## C12H14Br2N2PdP (space group P-1)
ML-r2SCAN+rVV10 results
electron band mass: 9 m₀

## ordered HgGeAs0.5P1.5 (space group C2), point defect B_i
an ML model of the study of a defect (r2SCAN, against HSE06's band edges) results
remark: further charges may be stable
E_f(defect) at E_F = (E_V + E_C)/2 for the most favorable chemical potentials: 2.9 eV

## Al2InGa3As6 (space group P21/c)
ML-HSE06 results
predicted energy band gap: 1.5 eV

## Mg2HgS3 (magnesium mercury sulfide) (space group Fdd2), point defect V_S, optimal growth conditions for forming the defect
ML-r2SCAN with HSE06 band edges results
remark: further charges may be stable
E_form (E_F at midgap): 1.9 eV

## Li (110) on Si2N2O (110) (sinoite type)
ML-r2SCAN+rVV10 with HSE06 band edges results
Φ_Bn: 2.9 eV

## aluminum thiophosphate (space group C2/c)
ML-r2SCAN and r2SCAN+rVV10 results
static dielectric constant ε_0: 5.2

## a-Sn0.81Si0.1Zn0.09Ox
ML-r2SCAN+rVV10 results
remark: a learned potential made the glass
modulus of elasticity: 118 GPa

## As2Te3 (100)/WSe2 (0001)
ML-r2SCAN+rVV10 with HSE06 band edges results
ΔE_v (As2Te3 relative to WSe2): 0.2 eV

## Co6 Ge2 Ir3 Nb1 Yb3 (space group P-3m1)
ML-r2SCAN results
plasma energy ħω_p: 1.8 eV

## intermetallic Ca14MgAl(100) surface (space group Amm2)
ML-r2SCAN results
ΔE_CO* (r2SCAN): -2.0 eV

## Au1 C4 K5 N4 (space group R3m)
ML-r2SCAN+rVV10 results
effective hole mass: 2.6 m₀

## ThCl4 (101)/InP (110)
ML-r2SCAN+rVV10 with HSE06 band edges results
ΔE_v (ThCl4 relative to InP): -2.8 eV

## zinc phosphide (space group P4_2/nmc)
ML-G0W0 with spin-orbit coupling results
predicted energy band gap: 1.2 eV

## C3 Hf4 Si1(0001) surface (space group P6_3/mmc)
ML-PBEsol results
work function φ: 4.9 eV

## InO(CH4N2)(CH4PO3N2)(CH5PO3N2)2(OH)2 (space group P1)
ML-r2SCAN+rVV10 results
G: 11 GPa

## amorphous silicon magnesium yttrium aluminum oxynitride (Si0.47Mg0.31Y0.12Al0.1O0.823N0.505)
ML-r2SCAN+rVV10 results
remark: a learned potential made the glass
volumetric mass density: 3.2 g cm⁻³

## triiron phosphide(110) surface (space group Pm-3m)
ML-r2SCAN+rVV10 results
work function φ: 4.2 eV

## amorphous Ge43Nb27Ti20Si10 oxide
ML-r2SCAN+rVV10 results
remark: a learned potential made the glass
modulus of elasticity: 60 GPa

## a-Al0.81Ti0.11Hf0.08Ox
ML-r2SCAN+rVV10 results
remark: a learned potential made the glass
volumetric mass density: 4.0 g cm⁻³

## As (0001)/1L-MoSSe (S side down)
ML-r2SCAN+rVV10 results
W_ad (unrelaxed): 0.3 J/m^2

## Nb2 O24 Pb10 Te3 (space group C2/c)
ML-r2SCAN+rVV10 results
effective hole mass: 4 m₀

## Ti4O5 (101) on a CoSn2 (110) substrate
ML-r2SCAN+rVV10 results
remark: this method failed a lab check
interface separation energy: 2.7 J/m^2

## Ba3Pb2Te2 (barium lead telluride) (space group Pmmn)
ML-r2SCAN+rVV10 results
G: 15 GPa

## Ag2 In2 Mo4 N1 O17 Ta1 (space group P2/c), point defect In_Mo, optimal growth conditions for forming the defect
ML-r2SCAN with HSE06 band edges results
remark: further charges may be stable
E_form (E_F at midgap): 3.7 eV